Rough figures, taken from calculations and perturbed at random

formula & symmetry & system & method & remark & result \\
\hline
wurtzite GaN & - & O on N's site next to interstitial F & approximate HSE06 & F_i can rearrange into a lower defect & binding energy with the Fermi level at the conduction band's bottom 0.65 eV \\
m-HfO2 & - & La on Hf's site next to a vacancy of O & approximate HSE06 & the host may rearrange around La_Hf(+2) & equilibrium binding energy at the host's own trapped hole's level 0.66 eV \\
zincite (ZnO) & - & Li on the Zn sublattice adjacent to one Li atom in an interstitial position & approximate HSE06 & a level of Li_Zn(0) may be missing; Li_Zn probably holds its hole too weakly here & binding energy (positive if they attract) (Fermi level at the valence band's top) 0.65 eV \\
ZrSiO4 & I41/amd & fluorine substituting for oxygen paired with phosphorus at a silicon site & approximate HSE06 & some electrons of F_O–P_Si(-4) may be the host's own; the host may rearrange around F_O(-1); some electrons of P_Si(-3) may be the host's own & binding energy (positive if they attract) (F_O(-1) + P_Si(-3) → F_O–P_Si(-4)) 1.63 eV \\
periclase (MgO) & - & complex of a boron atom occupying a magnesium site and fluorine at an oxygen site & approximate HSE06 & B_Mg–F_O can rearrange into a lower defect & binding energy in the neutral charge state 2.18 eV \\
diamond cubic Si & - & substitutional aluminum on the silicon sublattice paired with antimony on the silicon site & approximate HSE06 & - & binding energy (positive if they attract) (Al_Si(-1) + Sb_Si(+1) → Al_Si–Sb_Si(0)) 0.49 eV \\
α-Al2O3 & - & nearest-neighbor pair of substitutional C on the O sublattice and substitutional C on the Al sublattice & approximate HSE06 & the host may rearrange around C_Al–C_O(+7); C_Al–C_O(+7) may not be converged; C_O(+6) may not be converged; a level of C_Al–C_O may be missing & binding energy (positive if they attract) (C_Al(+1) + C_O(+6) → C_Al–C_O(+7)) 0.99 eV \\
bulk 2H-WSe2 & - & nearest-neighbour pair of a vacancy on the W sublattice and P on the Se sublattice & approximate HSE06 & P_Se–v_W(0) can rearrange into a lower defect; P_Se–v_W can rearrange into a lower defect & binding energy, neutral complex from neutral partners 1 eV \\
4H-SiC & - & one Sc atom in place of a host Si atom with one F atom in place of a host C atom as its nearest neighbour & approximate HSE06 & - & reaction energy gain for F_C(+2) + Sc_Si(-1) → F_C–Sc_Si(+1) 2.29 eV \\
β-Ga2O3 & C2/m & Si on Ga's site next to Zn on Ga's site & approximate HSE06 & - & binding energy of the complex formed via Si_Ga(+1) + Zn_Ga(0) → Si_Ga–Zn_Ga(+1) 0.14 eV \\
HfZrO4 & Pc & nearest-neighbor pair of a missing O atom and Mg substituting for Hf, an ordered alloy & approximate HSE06 & the host may rearrange around Mg_Hf(0) & binding energy (positive if they attract) (between neutral defects) 7.1 eV \\
wurtzite AlN & - & single H interstitial directly beside substitutional Zr on the Al site & approximate HSE06 & - & binding energy (positive if they attract) (Fermi level at mid-gap) 0.52 eV \\
α-quartz SiO2 & - & boron substituting for silicon paired with a potassium atom at an interstitial site & approximate HSE06 & the host may rearrange around B_Si–K_i(-2); some electrons of B_Si–K_i(-2) may be the host's own; the host may rearrange around K_i(-1) & binding energy (Fermi level at the conduction band's bottom) -0.88 eV \\
monoclinic ZrO2 & - & extra, interstitial H atom beside a Nb_Zr substitution & approximate HSE06 & - & charge-neutral pair binding energy 1.74 eV \\
BN & F-43m & Be substituting for B and substitutional C on the B site on neighbouring sites & approximate HSE06 & - & binding energy (positive if they attract) (Be_B(-1) + C_B(+1) → Be_B–C_B(0)) 1.02 eV \\
c-In2O3 & - & Zn at a site normally held by In next to one Hf atom in place of a host In atom & approximate HSE06 & - & binding energy, neutral complex from neutral partners 2.27 eV \\